Output of a DFT surrogate for known or invented materials (not first-principles results):

We ran ML-HSE on an O vacancy defect (Va_O) in lithium calcium vanadium oxide (LiCaVO4) [#62] (remark: further charges may be stable) and found that its (-/0) acceptor level above the valence band is 5.05 eV. We ran ML-r²SCAN on Hf7Ta5P5Se7N36 [#143] and found that its estimated bandgap is 0.89 eV. We ran ML-r²SCAN on amorphous silicon-nitrogen-oxygen-hydrogen (37 at.% Si, 40 at.% N, 5 at.% O and 18 at.% H, 2.982 g/cc) (remark: a learned potential made the glass) and found that its εs is 8.4. When O on P's site in ZnSnP14 [Pnma] is calculated with ML-DD-RSH-CAM (remark: further charges may be stable), the (0/+) donor level above the valence band is 1.24 eV. When Yb on AlN(10-10) is calculated with ML-r²SCAN, the interfacial energy is 1.29 J/m². We ran ML-r²SCAN on Cs8Ni3F12Br2 [#221] (temperature: 300) and found that its average lattice thermal conductivity κL at 300 K without isotope scattering (Boltzmann transport equation, r2SCAN) is 0.78 W/m-K. When an amorphous SiO2/HfO2 stack with an oxide layer whose cations are 50% gallium and 50% gadolinium is calculated with ML-r²SCAN (remark: a learned potential made the glass; this method failed a lab check; the HfO2 is largely crystalline), the ΔVt is -0.207 V. When migration of the Mg vacancy in molybdenum magnesium carbide (Mo3MgC2) [#194] (path: the easiest) is calculated with ML-r2SCAN on a learned potential's paths, the migration energy ΔEm is 0.74 eV.